Estimates, from a fitted model

Columns: ML-estimated band gap [eV]; ML-estimated formation enthalpy [eV per atom]
RbIn₅Se₆, 1.63 -0.73
CdSi₀.₉₂Sn₀.₀₈P₂, 2.16 -0.27
Rb₃CdBr₅, 4.46 -1.76
Sr₅.₇₅Ca₀.₂₅Na₃N₅, 1.26 -0.52
SmBi(SbO₄)₂, 3.21 -2.09
La₃CuInSe₇, 1.82 -1.64
EuCdSe₄Sn, 1.93 -1.06
Tl₀.₈Sb₀.₉Sn₀.₂Se₂, 0.86 -0.33